Estimated by a model fitted to DFT

1. orthorhombic ZrPtGe (100)/hexagonal Hf5Ge3 (10-10) interface: ML-r²SCAN+rVV10 work of separation (WoS) 3.59 J/m²
2. orthorhombic TiSi (110)/tetragonal CuAlS2 (110) interface: ML-r²SCAN+rVV10 (remark: this method failed a lab check: work of separation) work of separation (WoS) 1.3 J/m²
3. orthorhombic SrSi6N8 (100)/orthorhombic AlTaO4 (010) interface: ML-r²SCAN+rVV10 work of separation (WoS) 2.94 J/m²
4. orthorhombic PdGe (011)/NaCl-type PaN (111) interface: ML-r²SCAN+rVV10 work of separation (WoS) 3.48 J/m²
5. tetragonal ZnSnAs2 (100)/tetragonal ZnSnP2 (100) interface: ML-r²SCAN+rVV10 work of separation (WoS) 1.71 J/m²
6. P3221 SiO2(10-10) on Pcca BiGaO3(100): ML-r²SCAN+rVV10 work of separation (WoS) 2.97 J/m²
7. tetragonal TaP (103)/γ-Ni (111) interface: ML-r²SCAN+rVV10 work of separation (WoS) 3.59 J/m²
8. cubic SrPd2 (100)/hexagonal PbI2 (0001) interface: ML-r²SCAN+rVV10 (remark: this method failed a lab check: work of separation) work of separation (WoS) 0.75 J/m²
9. cubic VN (100)/B1 HoAs (100) interface: ML-r²SCAN+rVV10 work of separation (WoS) 1.38 J/m²
10. full-Heusler Co2FeSi (100)/SiC (100) [F-43m] interface: ML-r²SCAN+rVV10 (remark: this method failed a lab check: work of separation) work of separation (WoS) 4.59 J/m²
11. orthorhombic Sc2Se3 (001)/cubic SnTe (100) interface: ML-r²SCAN+rVV10 work of separation (WoS) 0.48 J/m²
12. tetragonal TaRu (101)/hexagonal NbN (10-10) interface: ML-r²SCAN+rVV10 work of separation (WoS) 3.61 J/m²
13. Fdd2 Y3Ge5(001) on P42/mnm V8N(100): ML-r²SCAN+rVV10 work of separation (WoS) 3.65 J/m²
14. tetragonal HfH2 (101)/tetragonal Nb5Ge3 (211) interface: ML-r²SCAN+rVV10 work of separation (WoS) 2.54 J/m²
15. Pm-3n Mo3Ga(110) on Pnma Sr3SiO(010): ML-r²SCAN+rVV10 (remark: this method failed a lab check: work of separation) work of separation (WoS) 1.87 J/m²
16. CaF2-type NiSi2 (110)/tetragonal Mo2B (101) interface: ML-r²SCAN+rVV10 work of separation (WoS) 4.19 J/m²
17. monoclinic TaTe2 (20-1)/rhombohedral B13C2 (0001) interface: ML-r²SCAN+rVV10 work of separation (WoS) 1.19 J/m²
18. tetragonal PdHg (110)/half-Heusler YNiSb (110) interface: ML-r²SCAN+rVV10 (remark: this method failed a lab check: work of separation) work of separation (WoS) 2.05 J/m²
19. R-3m PtCoO2(0001) on P3121 AlPO4(10-10): ML-r²SCAN+rVV10 (remark: this method failed a lab check: work of separation) work of separation (WoS) 1.68 J/m²
20. trigonal SiO2 (01-11)/Nowotny–Juza LiZnN (110) interface: ML-r²SCAN+rVV10 work of separation (WoS) 1.43 J/m²
21. tetragonal FePt (001)/hexagonal Zr5Al3C (10-10) interface: ML-r²SCAN+rVV10 work of separation (WoS) 4.62 J/m²
22. face-centered cubic Th (111)/γ-Ni (100) interface: ML-r²SCAN+rVV10 work of separation (WoS) 4.24 J/m²
23. CuPd(110) on Al2SiO5(001) (andalusite structure): ML-r²SCAN+rVV10 (remark: this method failed a lab check: a work of adhesion's change between two substrates) interfacial cleavage energy 0.91 J/m²
24. rhombohedral Ni3C (11-23)/α-CaF2 (111) interface: ML-r²SCAN+rVV10 (remark: this method failed a lab check: work of separation) work of separation (WoS) 0.61 J/m²